{"compound": "Zn4Cr16GaCu3C8", "space_group": "P2/m", "method": "ML-DFT-r2SCAN", "formation energy per atom [eV atom⁻¹]": 0.01}
{"compound": "Cl in the Pd matrix (T = 900 K)", "method": "ML-DFT-r2SCAN", "segregation free energy at grain boundaries (ΔF_seg) [eV]": -0.80}
{"compound": "Tc3Pt on amorphous Al2O3", "method": "ML-DFT-r2SCAN", "remark": "a learned potential made the glass; this method failed a lab check", "Φ_m,eff [eV]": 4.53}
{"compound": "KNa2Li9S6", "space_group": "P-3m1", "method": "ML-DFT-HSE06", "high-frequency dielectric constant": 3.54}